Formula  Symmetry  Case  Theory  Remark  Result
crystalline PdC/a-Al2O3 stack  -  -  ML-r2SCAN meta-GGA  a learned potential made the glass  rigid work of separation 1.30 J/m²
β-(AlxGa1−x)2O3 (x = 0.625)/β-Ga2O3 interface, coherently strained to (−201)-oriented β-Al0.75Ga1.25O3  -  -  an ML model of a dielectric-dependent hybrid with spin–orbit coupling  this method failed a lab check  conduction-band edge of the second layer above that of the first layer -1.08 eV
orthorhombic CaAg(001) surface  #62  -  ML-r2SCAN meta-GGA  -  WF 2.88 eV
hexagonal La2CuAl3  #194  -  ML-r2SCAN meta-GGA  -  shear modulus of elasticity 40.9 GPa
crystalline Mo3TaN4/a-ZrO2 stack  -  -  ML-r2SCAN meta-GGA  a learned potential made the glass; this method failed a lab check  Φm,eff 3.77 eV
tetragonal MgHfN2  #141  manganese incorporated on the hafnium sublattice, in the growth that favours it most  ML-r²SCAN with HSE06 band edges  further charges may be stable  formation energy ΔEf with the Fermi level at the center of the bandgap 1.38 eV
cubic ScAgAuAl(100) surface  #216  -  ML-RPBE  -  RPBE-calculated hydrogen adsorption energy ΔE_H* -0.25 eV
orthorhombic Y4GaS2  #63  neutral sulfur vacancy, S-rich  ML-r2SCAN meta-GGA  -  energy of formation 5.00 eV
rhombohedral LaTmB4Rh6  #166  -  ML-r2SCAN meta-GGA  -  K0 210 GPa
I41/amd ScPO4(110) on Pm-3m CsCl(110), fit 2  -  -  ML-r²SCAN+rVV10  this method failed a lab check  W_sep 0.39 J/m²
rhombohedral BaPdSn2  #166  -  ML-r2SCAN meta-GGA  -  plasma frequency ωp 4.14 eV
In0.25Al0.75As/Cd0.0625Mg0.9375Se0.9375Te0.0625 on InP(001)  -  -  ML-HSE06 with spin–orbit coupling  this method failed a lab check  valence-band edge of the first layer above that of the second layer 1.22 eV
tetragonal CuPt6W(112) surface  #139  -  ML-r2SCAN meta-GGA  -  WF 5.25 eV
LiAlSiO4  Pnma  -  ML-r2SCAN meta-GGA  without LO-TO splitting  highest-frequency Γ mode without LO–TO splitting 1065 1/cm
InxAl1−xSb (x = 0.5)/AlSb interface, coherently strained to (001)-oriented InP0.9375Sb0.0625  -  -  ML-HSE06 with spin–orbit coupling  this method failed a lab check  valence-band edge of the first layer above that of the second layer 0.38 eV
Be contact on ZnSe (110)  -  -  ML-r2SCAN meta-GGA  -  interface energy per unit area 1.69 J/m²